Estimated by a model fitted to DFT

BaCeO<sub>3</sub> (001)/MgO (100); ML-estimated r2SCAN+rVV10; work of separation: 0.81 J/m^2
SnO (001)/AcOBr (001); ML-estimated r2SCAN+rVV10; work of separation: 0.16 J/m^2
Fe (111)/SrY<sub>2</sub>O<sub>4</sub> (100); ML-estimated r2SCAN+rVV10 (remark: this method failed a lab check: work of separation); work of separation: 0.93 J/m^2
SrAg<sub>5</sub> (0001)/YbPd (110); ML-estimated r2SCAN+rVV10; work of separation: 2.09 J/m^2